Surrogate-model predictions

Fm-3m Ni(111) on P6/mmm ScB2(0001) by ML-estimated r2SCAN+rVV10 → work of separation 5.42 J/m²
TiSi(210) (Pnma) on an YAg(110) (Pm-3m) substrate by ML-estimated r2SCAN+rVV10 → work of separation 2.26 J/m²